Surrogate-model predictions

formula  space group  case  functional  remark  result
zinc-blende AlAs  F-43m  1NN complex of Fe at an interstitial site with interstitial Li  ML-predicted HSE06  shallow levels aren't counted  +2/+1 level relative to the VBM 0.64 eV
wurtzite GaN  -  B_Ga-Ti_Ga complex  ML-HSE06  shallow levels aren't counted  ε(+1/0) referenced to the valence band edge 2.8 eV
ceria (CeO$_2$)  Fm$\bar{3}$m, no. 225  pair made of a tellurium dopant on an oxygen site and a vanadium interstitial  surrogate HSE06 hybrid DFT  shallow levels aren't counted  (5+/4+) transition level above the valence band 1.01 eV
cubic BAs  -  empty As lattice site as a nearest neighbour of a single Hf atom replacing B  ML-estimated HSE06  shallow levels aren't counted  position of the +1/0 level above the VBM 0.52 eV
diamond (C)  -  H atom at an interstitial site beside substitutional B on the C sublattice  ML-estimated HSE06  shallow levels aren't counted  -1/-2 thermodynamic level (from VBM) 5.05 eV
rutile SnO2  -  Ta_Sn substitutional defect as a nearest neighbour of substitutional Se on the O site  ML-HSE06  shallow levels aren't counted  transition level above valence band (+3/+1) 0.74 eV
beta-Si3N4  P63/m  In_Si-Li_i complex  surrogate HSE06  shallow levels aren't counted  transition level for 0/-2 relative to the VBM 5.06 eV
anatase TiO2  I41/amd  Ag substituting for Ti next to a Mg atom occupying a Ti site  estimated HSE06  shallow levels aren't counted  ε(-3/-5) referenced to the valence band edge 1.98 eV